Estimates for ideal, clean interfaces

Q: What does surrogate r²SCAN+rVV10 give for F-43m InP(110) on P21/m HfSe3(10-1)?
A: The W<sub>sep</sub> is 0.53 J/m2.

Q: What does surrogate r²SCAN+rVV10 give for Fm-3m Al(100) on I4/mmm Ba2ZrO4(001) (remark: this method failed a lab check: work of separation)?
A: The W<sub>sep</sub> is 0.97 J/m2.

Task: estimate the surrogate r²SCAN+rVV10 result for a film of body-centered cubic Mo(110) on hexagonal La(0001).
Answer: W<sub>sep</sub> 3.13 J/m2

Task: estimate the surrogate r²SCAN+rVV10 result for a film of hexagonal Ti(0001) on hexagonal YSi<sub>2</sub>(11-20).
Answer: W<sub>sep</sub> 3.17 J/m2

Q: What does surrogate r²SCAN+rVV10 give for a film of monoclinic V<sub>2</sub>Se<sub>9</sub>(110) on tetragonal Cu<sub>2</sub>ZnSnSe<sub>4</sub>(001)?
A: The W<sub>sep</sub> is 0.57 J/m2.

Q: What does surrogate r²SCAN+rVV10 give for a film of A15 Nb<sub>3</sub>Au(111) on cubic ZrO<sub>2</sub>(111) (remark: this method failed a lab check: work of separation)?
A: The W<sub>sep</sub> is 2.03 J/m2.

Q: What does surrogate r²SCAN+rVV10 give for Ir(111) on HfSi2(111) (C49 structure) (remark: this method has passed no lab check, and failed one on pairs that react)?
A: The W<sub>sep</sub> is 4.54 J/m2.

Task: estimate the surrogate r²SCAN+rVV10 result for Fd-3m PrMg2(110) on I-42d AgAlTe2(110) (remark: this method failed a lab check: work of separation).
Answer: W<sub>sep</sub> 1.69 J/m2